Estimated by a model fitted to DFT

GeO2 (P3121), Mo migration by the interstitial mechanism, α-quartz, charge +2 / ML-predicted r²SCAN / migration barrier 1 eV
ZrO2 (P42/nmc), In migration by the vacancy mechanism, tetragonal, on Zr's site, paired with a vacancy of Zr, charge -5 / ML-estimated r²SCAN / migration barrier 2.75 eV